Approximate values: calculated results with some random noise added.

In approximate HSE, the binding energy (positive if they attract) (between neutral defects) associated with C on O's site next to Sn on In's site in bixbyite In2O3 (Ia-3) is about 0.31 eV.
For the S_Ge-Sn_Ge associate in alpha-germanium, the binding energy (positive if they attract) (between neutral defects) expected from approximate HSE is about 0.1 eV.
With approximate HSE, the binding energy (positive if they attract) (between neutral defects) for the Si_Ga-V_O associate in IGZO (#10, long-range-ordered alloy) is about 0.7 eV.
In approximate HSE, the binding energy (positive if they attract) (between neutral defects) associated with the Al_Sn-Al_Sn associate in rutile tin dioxide is 0.26 eV.
Note on the Ge_C-N_C associate in carbon (#227): binding energy (positive if they attract) (between neutral defects) with approximate HSE is 1.0 eV.
Using approximate HSE, we find that the binding energy (positive if they attract) (between neutral defects) for Ti on Hf's site next to interstitial O in HfO2 (Pca21) is 0.62 eV.
For the Mn_Ga-Sc_Ga associate in hexagonal gallium nitride, the approximate HSE binding energy (positive if they attract) (between neutral defects) is about -0.1 eV.
The approximate HSE functional places the binding energy (positive if they attract) (between neutral defects) for the B_Si-B_Si associate in zinc-blende GeSi (#216, long-range-ordered alloy) (remark: B_Si–B_Si(-2) can rearrange into a lower defect; B_Si(-1) can rearrange into a lower defect) at 0.1 eV.
Entry for the Ca_Al-H_i associate in wurtzite aluminum nitride (#186): approximate HSE binding energy (positive if they attract) (between neutral defects) = 4.65 eV.
For a system consisting of the Hf_Zr-Mg_Zr associate in baddeleyite (zirconia), the approximate HSE binding energy (positive if they attract) (between neutral defects) is about -0.39 eV.
Approximate HSE | the S_O-N_i associate in monoclinic hafnium oxide (remark: S_O–N_i(0) can rearrange into a lower defect; S_O–N_i can rearrange into a lower defect; N_i can rearrange into a lower defect; a level of S_O–N_i may be missing) | binding energy (positive if they attract) (between neutral defects) | about 0.43 eV
